## Nb$_{2}$SbMo$_{2}$CO$_{13}$F in C2/c
ML-r²SCAN results
electronic dielectric permittivity ε$_{el}$ (r2SCAN meta-GGA): 4.68

## spinel Y$_{2}$MgSe$_{4}$
ML-HSE06 results
electronic dielectric constant: 5.46